Machine-learning estimates, not calculations

crystal; case; theory; result
ferroelectric orthorhombic hafnium(IV) oxide; complex formed by an aluminum dopant on a hafnium site and a hafnium vacancy; surrogate HSE06 hybrid DFT; E_bind (isolated defects minus complex) for Fermi level in the middle of the gap -0.02 eV
gallium mononitride; complex formed by an yttrium dopant on a gallium site and a gallium interstitial; ML-HSE06 hybrid DFT; E_bind (isolated defects minus complex) for Y_Ga[0] + Gaᵢ[+3] -> (Y_Ga-Gaᵢ)[+3] 1 eV
zinc-blende carborundum; complex formed by a boron dopant on a silicon site and a beryllium dopant on a carbon site; ML-predicted HSE06 hybrid DFT; E_bind (isolated defects minus complex) for B_Si[-1] + Be_C[0] -> (B_Si-Be_C)[-1] 1.49 eV
monoclinic gallium sesquioxide; complex formed by a tellurium dopant on an oxygen site and a zinc dopant on a gallium site; ML-estimated HSE06 hybrid DFT; E_bind (isolated defects minus complex) for Te_O[+4] + Zn_Ga[+1] -> (Te_O-Zn_Ga)[+5] 2.79 eV